ML-r2SCAN meta-GGA gives BiZr2 (No. 139) an optical dielectric constant (real part, 633 nm) of 1.6.
ML-r2SCAN meta-GGA gives BaIrO6Te (No. 149) (T = 300 K) a percentage share of four-phonon interactions in the scattering of heat-conducting phonons of 6.2.
ML-r2SCAN meta-GGA gives FeAu2Pt5 (I4/mmm) a maximum magnetic moment on an individual atom of 3.68 μ_B.
ML-r2SCAN+rVV10 gives Br6GaInTh (No. 2) a volume of 35.7 Å³ per atom.
ML-r2SCAN meta-GGA predicts that Ba2Ni4Sb3As (P-4m2) has a volume-specific absorption cross-section σ_abs/V of a small sphere in H₂O (700–1350 nm) of 9.2 μm²/μm³.
ML-r2SCAN+rVV10 shifted to the HSE06 gap gives C16H12Ca3N2O16 (P-1) an optical birefringence at 589 nm of 0.33.
ML-r2SCAN meta-GGA gives Hf5Si4Ta (No. 83) an imaginary part of the dielectric constant due to interband transitions at 1.5 eV of 19.9.
ML-r2SCAN+rVV10 and r2SCAN predicts that C15H12Cl2N2O2 (No. 2) has a highest longitudinal-optic (LO) polar mode frequency of 3333 cm⁻¹.
ML-r2SCAN meta-GGA gives ordered Pt2Ge0.5Si0.5 (No. 123) a reflectance at 450 nm of 52.4 %.
ML-r2SCAN meta-GGA predicts that HoNi4Pd (No. 10) has a reflectance at 633 nm of 63.2 %.
ML-r2SCAN meta-GGA predicts that H3MgRb (No. 62) (T = 300 K) has a κ_lat (c axis) of 3.7 W/m-K.
ML-r2SCAN meta-GGA gives CoO2Rb3 (No. 62) a Poisson ratio (ν) of 0.349.